Estimates from a network trained on simulations for possibly hypothetical materials.

With ML-r2SCAN+rVV10 with HSE06 band edges, we obtain for P42/nmc HfO2(001) on Cmce Bi2TeO6(010) a valence-band edge of HfO₂ above that of Bi₂TeO₆ of -0.6 eV.